Compound  Space group  System  Theory  Remark  Result
CdCa3S4  P-43m  -  ML-DFT-r2SCAN  -  hole mass 2.80 m_e
KCd(CO3)F  P-6c2  -  ML-DFT-r2SCAN  -  hole mass 4.7 m_e
amorphous SiO2–HfO2 dielectric stack incorporating a layer of Ba–Sn–O with cation fractions of 75% Ba and 25% Sn  -  -  ML-DFT-r2SCAN  a learned potential made the glass; this method failed a lab check; the HfO2 is largely crystalline  threshold shift -1.099 V
AlCu2Ag2  C2/c  -  ML-DFT-r2SCAN  -  predicted band gap 0.00 eV
SrRhInSn  R3m  -  ML-DFT-r2SCAN  -  predicted band gap 0.00 eV
Cu3Tl on top of HfO2  -  -  ML-DFT-r2SCAN  a learned potential made the glass  unrelaxed work of separation 0.47 J/m²
double-layer Ca3Cu2O4Br2  -  -  ML-r2SCAN+rVV10  this method failed a lab check  work of separation 0.301 J/m²
amorphous Si68Al32 oxynitride with 20% N  -  -  ML-DFT-r2SCAN  a learned potential made the glass  formation energy -2.53 eV/atom
Bi2WO7  C2  -  ML-r2SCAN+rVV10  -  energy of formation -1.64 eV per atom
Ag(110)–monolayer WSSe (Se side down) interface  -  -  ML-r2SCAN+rVV10 with HSE06 band edges  this method failed a lab check  electron barrier 0.64 eV
YGdRbCsO4  P3  -  ML-DFT-r2SCAN  -  energy of formation -2.84 eV per atom
HgLiAgGeS4(010)  Pc  -  ML-DFT-r2SCAN  -  ionization potential 6.12 eV
CoMg2Cl6  P-31m  -  ML-r2SCAN+U  -  mean electron mass 33 electron masses
VGd3O6  I23  -  ML-r2SCAN+U  without LO-TO splitting  top optical phonon 657 cm⁻¹
SnTh3C  Cmcm  -  ML-DFT-r2SCAN  -  plasma frequency 3.01 eV
NaAg3HfTe4  P-43m  -  ML-DFT-r2SCAN  -  static permittivity 6.7
NaPN2(110)  I-42d  from the bulk band edges  ML-DFT-HSE06  -  ionization potential 6.42 eV
Al4TlCdInAs4Se3  P-43n  -  ML-r2SCANh  -  predicted band gap 1.95 eV
NaLiFeO2F  Ima2  -  ML-r2SCAN+U  -  bulk modulus 83 GPa
NiLaSbO6  C2  temperature: 300 K  ML-r2SCAN+U  -  isotopically pure lattice thermal conductivity 8.3 W/(m K)
RhHf2(10-10)  P-31m  -  ML-DFT-r2SCAN  -  surface energy 2.01 J/m²
Am5Bi4Te5  I4/mmm  -  ML-r2SCAN+rVV10  -  shear modulus 27.1 GPa
Ba0.5Sr0.5Sn0.5Ge0.5O3/NaTa0.25Sb0.75O3 on SrTiO3(001)  -  -  an ML model of a dielectric-dependent hybrid + SOC  this method failed a lab check  electron barrier from the first layer into the second 1.12 eV
Zn3P2  Ia-3  -  ML-DFT-r2SCAN  -  mean linear thermal expansion at 300 K 13.3 ppm/K